These calculated values have been blurred a little, so none is exact.

The approximate r2SCAN functional places the upper bound to the energy barrier for migration in three dimensions for P migration by the vacancy mechanism in NiSi (Pnma, orthorhombic, on Si's site, paired with a vacancy of Si) at 1.8 eV.
Our approximate r2SCAN estimate of the pair binding energy (> 0 is attractive) for C_{O}⁺ + Hf_{Al}⁺ -> (C_{O}–Hf_{Al})²⁺ for a complex of substitutional carbon on the oxygen site and substitutional hafnium on the aluminum site (CO–HfAl) in corundum (aluminum(III) oxide) is about 0.2 eV.
The VBO (film − the substrate) for the RbCl(100) (Fm-3m)/MgO(100) (Fm-3m) interface, according to approximate r²SCAN+rVV10 with HSE06 band edges, is about -1.3 eV.
With approximate r2SCAN, the ΔE_m for 3D migration for N migration by the vacancy mechanism in GaAs (F-43m, zinc-blende, on As's site, paired with a vacancy of As, charge +1) is about 2.6 eV.
Using approximate r2SCAN, we find that the bulk-to-interface segregation energy ΔE_seg (Al0.25Ga0.75N bulk reference) for Mg in place of Al or Ga at the interface of Al0.25Ga0.75N on GaN(0001) (2.85×10¹⁴ per cm²) is -0.12 eV.
With the approximate r²SCAN with HSE06 band edges functional, the Schottky barrier Φ_n for the GaP(100)–Ti interface (remark: this method failed a lab check: a barrier's change between two contacts on one III–V crystal; this method failed a lab check: a barrier's change between two nitrides or other such compounds on Si or Ge) works out to about 1.2 eV.
The approximate r²SCAN+rVV10 with HSE06 band edges prediction for the Schottky barrier Φ_n of I4/mcm CuAl2(110) on Pnma BaCu2Se2(001) (remark: this method failed a lab check: a barrier's change between two metals on one substrate) is about 1.3 eV.
What does approximate HSE06 give for the pair binding energy (> 0 is attractive) for Fermi level at the conduction band minimum of a complex of substitutional nitrogen on the selenium site and substitutional nitrogen on the selenium site (NSe–NSe) in sphalerite zinc monoselenide? -0.6 eV.
The pair binding energy (> 0 is attractive) for neutral defects for Mg on Ga's site next to interstitial H in β-Ga2O3 (C2/m), according to approximate HSE06, is about 3.45 eV.
The table lists the approximate r²SCAN+rVV10 with HSE06 band edges Schottky barrier Φ_n for a film of LaRh2(100) (Fd-3m) on Sb2S3(100) (Pnma) (remark: this method failed a lab check: a barrier's change between two metals on one substrate) as about 0.4 eV.
Turning to Sb for Ge in the film (site 20, with 7 Ti, 1 Ge and 1 Si as neighbours) at a contact of amorphous Ti0.50(Si,Ge)0.50 on Si0.5Ge0.5, wide sample 6, the approximate HSE06 + spin-orbit coupling electron injection barrier shift amounts to about -0.09 eV.
Within the approximate r2SCAN approximation, the energy difference ΔE (substitutional site in the 2nd Ge atomic plane minus main interfacial site) for substitutional S on the Ge site at the GaAs/Ge(110) interface (1.46×10¹⁴ cm⁻²) (remark: another sort of site lies lower) takes the value about 0.42 eV.
In approximate r²SCAN+rVV10 with HSE06 band edges, the CBO (film − the substrate) associated with Pm-3m Rb3AuO(110) on Pbca ZnAs(010) is 0.1 eV.
The approximate r2SCAN number for the ΔE_m for 3D migration of palladium hopping between interstitial positions in wurtzite beryllium monoxide (2+ charge state) is about 1.0 eV.
What does approximate r2SCAN give for the maximum saddle-point energy of jumps in which the solute moves of diffusion of the Be_{La}-V_{La} complex in hexagonal lanthanum sesquioxide (4- charge state) (remark: The guest and the vacancy have formal charges of one sign, so they may repel, and be kept together only by the definition)? 0.95 eV.
According to approximate HSE06, the pair binding energy (> 0 is attractive) for neutral defects for a complex of substitutional magnesium on the aluminum site and substitutional nitrogen on the oxygen site (MgAl–NO) in rhombohedral lanthanum aluminium oxide (R-3c, #167) (remark: Mg_Al–N_O(0) is lower with its parts further apart) equals about 0.99 eV.
Approximate r2SCAN predicts the maximum saddle-point energy of jumps in which the solute moves for Cu migration by the vacancy mechanism in Al (Fm-3m, fcc, on Al's site, paired with a vacancy of Al) to be about 0.70 eV.
